Estimates for ideal, clean interfaces

Crystal, Theory, Remark, Work of separation [J/m²]
HfSi2(021)/In(110) junction, ML-estimated r²SCAN+rVV10, -, 1.33
YGa2(10-11)/Ti(10-11) junction, ML-estimated r²SCAN+rVV10, -, 3.13
Ba3P2O8(01-15)/Sr3P2O8(01-15) junction, ML-estimated r²SCAN+rVV10, -, 1.77
FeNi3(100)/PbSe(100) junction, ML-estimated r²SCAN+rVV10, this method failed a lab check: work of separation, 2.04
Ru(0001)/ZnO2H2(010) junction, ML-estimated r²SCAN+rVV10, this method failed a lab check: work of separation, 1.67
CrB(010)/Ir4Si5(001) junction, ML-estimated r²SCAN+rVV10, -, 4.66
SrHfO3(010)/BaSrTi2O6(110) [perovskite (100)] junction, ML-estimated r²SCAN+rVV10, -, 3.11
SnS2(0001)/Na3P(0001) junction, ML-estimated r²SCAN+rVV10, -, 0.63